ZrRuAl3 (space group Pm-3m); ML-r2SCAN meta-GGA; bulk resistivity at room temperature: 35 micro-ohm cm
orthorhombic CHf₄Si₈Zn₂ (space group Immm); ML-r2SCAN meta-GGA; bulk resistivity at room temperature: 26 micro-ohm cm